Machine-learning estimates for known or invented materials (not first-principles results).

[ML-r²SCAN with HSE06's shift] amorphous Te78Al22 oxide (remark: a learned potential made the glass; this method failed a lab check): estimated Tauc-plot optical bandgap = 3.7 eV
[ML-GGA-PBEsol] yttrium oxytungstate (Y2WO6) in Pca21, No. 29: low-frequency dielectric constant = 19
[ML-r²SCAN+rVV10] rhenium (0001)/zinc fluoride (100) interface (remark: this method failed a lab check): W_sep = 1.0 J/m²
[ML-r²SCAN] InPt2 (107) surface in I4/mmm, No. 139: WF = 4.8 eV